Compound, Space group, System, Functional, Remark, Result
cubic antiperovskite Ca3SiO, -, "neutral V_O center, oxygen chemical potential at its upper limit", ML-r2SCAN meta-GGA, -, defect formation energy 7.36 eV
amorphous Nb48Si41Ge11 oxide, -, -, ML-r2SCAN meta-GGA, a learned potential made the glass, static relative permittivity 9.5
a-Al2O3-Ta2O5-La2O3 (molar ratio 43:31:26), -, -, an ML model of a learned potential, -, mass per unit volume 5.83 g/cm3
Ca2MgUS6, "P2_1/c, #14", -, ML-r²SCAN+rVV10, -, incompressibility 63 GPa